Task: estimate the ML-HSE06 hybrid DFT result for Sm3YSnSe6S2 in C2/m (remark: 4f levels left out).
Answer: estimated band gap 0.95 eV

Q: What does ML-HSE06 hybrid DFT give for hexagonal Pd₆InTe₂ in P6̄2m, No. 189?
A: The estimated band gap is 0.00 eV.

Task: estimate the ML-G0W0 with spin-orbit coupling result for SrCaIn4O8 in P21.
Answer: estimated band gap 3.33 eV

Q: What does ML-HSE06 hybrid DFT give for tetragonal Nd₂CdO₄ in I4/mmm, No. 139 (remark: 4f levels left out)?
A: The estimated band gap is 2.15 eV.

Task: estimate the ML-HSE06 hybrid DFT result for tetragonal Ba₃NaGa₃Ag₂F₁₈ in P4₁, No. 76.
Answer: estimated band gap 5.04 eV

Q: What does ML-HSE06 hybrid DFT give for rhombohedral BaLu₂Ni₃Rh₃F₂₆ in R3̄, No. 148?
A: The estimated band gap is 1.41 eV.

Q: What does ML-GW (G0W0@r2SCAN) give for monoclinic CsSeH (cesium hydrogen selenide) in P2₁/m, No. 11?
A: The estimated band gap is 4.96 eV.

Task: estimate the ML-HSE06 hybrid DFT result for tetragonal Cd₂Si₇Se₂S in P4̄m2, No. 115.
Answer: estimated band gap 1.17 eV

Q: What does ML-HSE06 hybrid DFT give for triclinic K₂RbHoThSe₅ in P1̄, No. 2 (remark: 4f levels left out)?
A: The estimated band gap is 3.08 eV.

Q: What does ML-HSE06 hybrid DFT give for tetragonal MgSr₃OTe₃ in P4/nmm, No. 129?
A: The estimated band gap is 2.38 eV.

Task: estimate the ML-HSE06 hybrid DFT result for orthorhombic Li₂CdPbS₄ in C222₁, No. 20.
Answer: estimated band gap 2.05 eV

Q: What does ML-HSE06 hybrid DFT give for Mg2Ti9Fe3O2F22 in P3m1?
A: The estimated band gap is 1.53 eV.

Task: estimate the ML-HSE06 hybrid DFT result for monoclinic C₉H₈N₂O in P2₁, No. 4.
Answer: estimated band gap 3.73 eV

Q: What does ML-HSE06 hybrid DFT give for monoclinic Li₃Ce₂LaS₆ in C2/m, No. 12?
A: The estimated band gap is 2.63 eV.

Task: estimate the ML-HSE06 hybrid DFT result for rhombohedral TaGa₆Ni₃Ir₅ in R3̄m, No. 166.
Answer: estimated band gap 0.00 eV

Q: What does ML-HSE06 hybrid DFT give for trigonal Zn₂HfN₂ in P3̄m1, No. 164?
A: The estimated band gap is 0.00 eV.